## NdEr2SbS7 (Imm2)
ML-r2SCAN, without spin-orbit coupling, averaged at 300 K, over all directions results
average hole effective mass: 0.9 m_0